Hf0.6Si0.4O2/Si3Ge stack | ML-r2SCAN with hybrid band edges (remark: a learned potential made the glass; this method failed a lab check) | E_c(Hf0.6Si0.4O2) - E_c(Si3Ge): 2.23 eV